Rough figures, taken from calculations and perturbed at random

| formula | symmetry | system | functional | remark | result |
|---|---|---|---|---|---|
| GaN (gallium mononitride) | P6₃mc | migration of the Pd interstitial, wurtzite, net charge 0 | approximate DFT-HSE06 | - | E_mig within the (0 0 1) plane 0.58 eV |
| SiC (carborundum) | P6₃mc | migration of the K interstitial, 4H, singly positive | approximate DFT-r2SCAN | r2SCAN's barrier changed by -0.42 eV from the smaller supercell to the larger, so it may not be converged in the cell's size; At the highest saddle the closed shell isn't the lowest electronic state | E_mig within the (0 0 1) plane 1.83 eV |
| GeO₂ (germanium(IV) oxide) | P3₁21 | migration of the Ta interstitial, α-quartz, net charge +5 | approximate DFT-r2SCAN | r2SCAN's barrier changed by +0.38 eV from the smaller supercell to the larger, so it may not be converged in the cell's size | E_m (3D) 2 eV |
| BN (boron nitride) | F4̄3m | migration of the Al interstitial, zinc-blende, triply positive | approximate DFT-r2SCAN | - | E_m (3D) 2.13 eV |